The ML-estimated thermal conductivity of ZnY2BaB2S8 is generally given as 0.459 W/(m K).
One useful number: Nb0.54Ta0.38Ti0.024V0.056C (No. 225) has an ML-estimated modulus of elasticity of 429 GPa.